Estimated by a model fitted to DFT

compound; symmetry; system; theory; result
monoclinic HfO2; P21/c; W on Hf's site next to interstitial Na; estimated HSE06; Eb ((W_Hf–Na_i)^1+ from W_Hf^0 + Na_i^1+, energy cost of separating the pair) 0.15 eV
alpha-Al2O3; R-3c; La on Al's site next to Sn on Al's site; surrogate HSE06; Eb (Fermi energy at the conduction band edge, energy cost of separating the pair) 0.39 eV